Estimated by a model fitted to DFT

Task: estimate the ML-estimated r2SCAN+rVV10 result for Ti(0001) on Si-ended CoSi(111) (FeSi structure) (remark: this method has passed no lab check, and failed one on pairs that react).
Answer: ideal work of separation 4.83 J/m2

Q: What does ML-estimated r2SCAN+rVV10 give for NaF(100)/CuRhO2(10-11)?
A: The ideal work of separation is 0.38 J/m2.

Task: estimate the ML-estimated r2SCAN+rVV10 result for Ba(110)/WSi2(101) (remark: this method has passed no lab check, and failed one on pairs that react).
Answer: ideal work of separation 2.11 J/m2

Q: What does ML-estimated r2SCAN+rVV10 give for Au(001)/Mo2N(101) (remark: this method has passed no lab check, and failed one on pairs that react)?
A: The ideal work of separation is 2.51 J/m2.

Task: estimate the ML-estimated r2SCAN+rVV10 result for Fm-3m Rb2O(111) on F-43m GaAs(111)A.
Answer: ideal work of separation 0.46 J/m2

Q: What does ML-estimated r2SCAN+rVV10 give for Zr9S2(001)/Mo3Ge(100)?
A: The ideal work of separation is 4.53 J/m2.

Task: estimate the ML-estimated r2SCAN+rVV10 result for Li(110)/MoB2(10−14) (remark: this method has passed no lab check, and failed one on pairs that react).
Answer: ideal work of separation 2.47 J/m2

Task: estimate the ML-estimated r2SCAN+rVV10 result for I4/mcm TiSb2(110) on P63/mmc Zn(0001).
Answer: ideal work of separation 1.2 J/m2

Task: estimate the ML-estimated r2SCAN+rVV10 result for Pd(110)/Th3N4(0001) (remark: this method failed a lab check: work of separation).
Answer: ideal work of separation 2.22 J/m2

Q: What does ML-estimated r2SCAN+rVV10 give for Pm-3m YPd3(111) on Pm-3m BaSnO3(100) (remark: this method failed a lab check: work of separation)?
A: The ideal work of separation is 2.14 J/m2.

Task: estimate the ML-estimated r2SCAN+rVV10 result for TiAl(110)/SrMg2N2(10-11) (remark: this method failed a lab check: work of separation).
Answer: ideal work of separation 1.11 J/m2

Task: estimate the ML-estimated r2SCAN+rVV10 result for K(110) on Ti-ended Ti3SiC2(0001) (312 MAX structure) (remark: this method has passed no lab check, and failed one on pairs that react).
Answer: ideal work of separation 0.83 J/m2

Q: What does ML-estimated r2SCAN+rVV10 give for C2/m BaBiO3(010) on F-43m SiC(110)?
A: The ideal work of separation is 2.66 J/m2.

Task: estimate the ML-estimated r2SCAN+rVV10 result for TiTe2(0001)/CaPtF6(01-12) (remark: this method failed a lab check: work of separation).
Answer: ideal work of separation 0.21 J/m2

Q: What does ML-estimated r2SCAN+rVV10 give for LuIr2(100)/YPt2(110)?
A: The ideal work of separation is 3.5 J/m2.

Q: What does ML-estimated r2SCAN+rVV10 give for RuAl(100)/TaNi3(001)?
A: The ideal work of separation is 4.83 J/m2.